These calculated values have been blurred a little, so none is exact

diamond-cubic Ge (Fd-3m), Sn substituting for Ge and Bi occupying one Ge site on neighbouring sites; approximate HSE06; association energy for Bi_Ge(+1) + Sn_Ge(0) → Bi_Ge–Sn_Ge(+1) -0.07 eV
ZrSiO4 (I41/amd), migration of interstitial tantalum, zircon-type, charge +5; approximate HSE06; diffusion barrier (along [0 0 1]) 1.91 eV
2H-AlN, first-neighbour pair formed by the Al vacancy and Zr substituting for Al; approximate HSE06 (remark: v_Al can rearrange into a lower defect); pair binding energy (Zr_Al(+1) + v_Al(+1) → Zr_Al–v_Al(+2)) -0.22 eV
InGaZnO4 (P2/m), Si on Ga's site next to a vacancy of O, an ordered alloy; approximate HSE06; +3/+1 thermodynamic level (from VBM) 2.32 eV
α-Al2O3, substitutional Ge on the Al sublattice paired with Ge in place of one Al atom; approximate HSE06 (remark: some electrons of Ge_Al–Ge_Al(-4) may be the host's own; some electrons of Ge_Al(-3) may be the host's own); binding energy evaluated at the conduction band's bottom -0.94 eV
4H-SiC, nearest-neighbour pair of the P_Si substitutional defect and F on the C sublattice; approximate HSE06; neutral-state association energy 2.03 eV
C, mobile interstitial Ag in charge state 0, diamond-cubic, unpaired electrons: 3; approximate HSE06 (remark: If the spin changes on the way, to 1 unpaired electrons, the barrier in r2SCAN could be as low as 4.51 eV; If the spin changes on the way, to 1 unpaired electrons, the barrier in HSE06 could be as low as 4.36 eV); migration enthalpy (in all three dimensions) 5.89 eV
BAs (F-43m), +3 state of interstitial La atoms, zinc-blende; approximate HSE06 (remark: r2SCAN's barrier changed by -0.31 eV from the smaller supercell to the larger, so it may not be converged in the cell's size; The final single points moved r2SCAN's barrier by +0.19 eV, so it depends on the k-points, or on which electronic state a run finds); hopping barrier for long-range diffusion (in all three dimensions) 2.25 eV
beta-Ga2O3 (C2/m), Fe-on-Ga substitution and C substituting for O side by side; approximate HSE06 (remark: the host may rearrange around C_O–Fe_Ga(+6); C_O–Fe_Ga(+6) may not be converged; the host may rearrange around C_O–Fe_Ga(+5); C_O–Fe_Ga(+5) may not be converged); +6/+5 level relative to the VBM 1.53 eV
GeO2 (P42/mnm), Sc on Ge moving with a neighbouring V_Ge in the -5 charge state, rutile; approximate r2SCAN (remark: The guest and the vacancy have formal charges of one sign, so they may repel, and be kept together only by the definition); kinetic barrier to long-range diffusion (along [0 0 1]) 2.33 eV
HfSiO4 (I41/amd), migration of interstitial F, zircon-type, charge +1; approximate HSE06; diffusion barrier (along [1 0 0]) 2.36 eV
β-Si3N4, Sb on interstitial sites in the +1 charge state; approximate r2SCAN; energy barrier for diffusion (excluding formation) (along [0 0 1]) 0.02 eV
In0.5Ga0.5As, with In and Ga in alternate (001) planes (the real alloy is mostly random), vacant Ga site as a nearest neighbour of a vacancy on the As sublattice; approximate HSE06 (remark: v_Ga can rearrange into a lower defect); charge-conserving binding energy for v_As(+1) + v_Ga(-3) → v_As–v_Ga(-2) 1.51 eV
2H-MoS2, single S vacancy directly beside one Cl atom in place of a host S atom; approximate HSE06; binding energy (positive if they attract) (Cl_S(+1) + v_S(-1) → Cl_S–v_S(0)) 0.34 eV
zinc-blende AlAs (F-43m), As vacancy; approximate HSE06; E(+1/-1) − E_VBM 1.22 eV
cubic InP (F-43m), O_P-Se_P pair; approximate HSE06 (remark: the host may rearrange around O_P–Se_P(0)); binding energy of the pair in charge state 0 0.39 eV